Within ML-DFT (r2SCAN), α-BiClO3Se is found to have a mean electron effective mass of 1.7 m_e.
Within ML-r2SCAN+rVV10, non-crystalline (SnO2)0.621(In2O3)0.13(GeO2)0.249 (remark: a learned potential made the glass) is found to have a density of 6.2 g/cm³.
Within ML-DFT (r2SCAN), amorphous SiO2/HfO2 with an oxide layer of 75% Dy and 25% Sm (remark: a learned potential made the glass; this method failed a lab check; the HfO2 is largely crystalline) is found to have a threshold shift of -0.41 V.
Within ML-r2SCAN, quasi-harmonic to first order, SiZnZr2 (#38) is found to have a mean linear thermal expansion at 300 K by r2SCAN of 8 10⁻⁶/K.
the Hg0.5625Cd0.4375S0.375Te0.625/GaSb interface (substrate: Al0.8125Ga0.1875Sb(001)) was studied in ML-HSE06 + spin-orbit coupling (remark: this method failed a lab check), where its hole barrier from the first layer into the second equals -0.5 eV.
An isolated Zn solute atom in Mo was studied in ML-DFT (r2SCAN), where its heat of solution from its element equals 0.5 eV.
Hf2Te4V (#194) was studied in ML-r2SCAN+rVV10, where its formation energy equals -0.8 eV/atom.
non-crystalline Hf0.52Al0.27Y0.21O1.35N0.28 was studied in ML-r2SCAN with HSE06's shift (remark: a learned potential made the glass; this method failed a lab check), where its predicted Tauc gap equals 4.2 eV.
La4Mg3Fe7Ir2Rh (P2/m) was studied in ML-DFT (r2SCAN), where its formation energy equals -0.2 eV/atom.
SrLa6SiI12 (R-3) was studied in ML-r2SCAN+rVV10, where its plasma frequency equals 1.0 eV.
The (100) surface of ZrNb (Pm-3m) was studied in an ML model of the study of adsorption in HSE06+D4 (starting from r2SCAN's structures), where its adsorption energy of CH3 by HSE06+D4 equals -0.3 eV.
Within ML-r2SCAN with HSE06's shift, non-crystalline (ZnO)0.68(SiO2)0.14(WO3)0.1(GeO2)0.08 (remark: a learned potential made the glass; this method failed a lab check) is found to have a predicted Tauc gap of 3.7 eV.
non-crystalline La2O3–Bi2O3–Lu2O3 (48 mol% La2O3, 42 mol% Bi2O3, 10 mol% Lu2O3) was studied in ML-r2SCAN+rVV10 (remark: a learned potential made the glass), where its density equals 7.3 g/cm³.
the AlAsSb (Sb fraction 0.1875)/GaP interface (substrate: GaAs(001)) was studied in ML-HSE06 + spin-orbit coupling (remark: this method failed a lab check), where its electron barrier from the first layer into the second equals 0.0 eV.
MgO8Sc2Si2 (#14) was studied in ML-DFT (r2SCAN), where its electronic permittivity equals 3.2.
non-crystalline (MgO)0.544(Ta2O5)0.184(TiO2)0.19(Nb2O5)0.082 was studied in ML-r2SCAN+rVV10 (remark: a learned potential made the glass), where its Young's modulus equals 109 GPa.